These calculated values have been blurred a little, so none is exact.

Method: approximate r²SCAN; property: pairing energy for (In_Sn-Zn_Sn)⁻¹ from In_Sn⁻¹ + Zn_Sn⁰ (positive means attraction); structure: In_Sn-Zn_Sn in rutile tin dioxide (P4₂/mnm) (remark: the host may rearrange around In_Sn–Zn_Sn(-1)); value: -0.26 eV.
The approximate r²SCAN prediction for the work of separation with slabs frozen at the interface geometry of amorphous HfO₂ with a PtZn metal gate (remark: a learned potential made the glass) is about 2.06 J/m².
For a system consisting of interfacial Sc occupying Ga or In lattice sites in the In₀.₂₅Ga₀.₇₅As/GaAs(001) heterostructure (0.78×10¹⁴ cm⁻²), the approximate r²SCAN segregation energy from bulk In₀.₂₅Ga₀.₇₅As is 0.1 eV.
Approximate r²SCAN predicts the migration barrier along [0 0 1] for interstitial hafnium diffusion in orthorhombic disilicon dinitride oxide (Cmc2₁, orthorhombic, q = +2, unpaired electrons: 2) to be 1.48 eV.
